Estimated by a model fitted to DFT

cubic ZnS (space group F-43m), interstitial vanadium diffusion, zinc-blende, q=+1 | ML-predicted DFT-HSE06 | migration barrier 0.95 eV
SiGe (space group F-43m), Be in interstitial configuration, q = 0, ordered zinc-blende | ML-r2SCAN | kinetic barrier to long-range diffusion 0.71 eV
In2O3 (space group Ia-3), Mn migration by the interstitial mechanism, bixbyite, charge 0 | ML-predicted r2SCAN | migration barrier 0.65 eV
Cu2O (space group Pn-3m), interstitial Fe atom [+3], cuprite | ML-predicted HSE06 | migration energy 0.41 eV